Estimated by a model fitted to DFT

ML-r2SCAN+rVV10 run on sodium(110)/hafnium nitride (001) (rock salt type) (remark: this method has passed no lab check, and failed one on pairs that react) finished: ideal work of separation = 0.81 J/m^2
ML-r2SCAN+rVV10 run on Pm-3m FeNi3(110) on Pm-3n Mo3Ge(110) finished: ideal work of separation = 4.81 J/m^2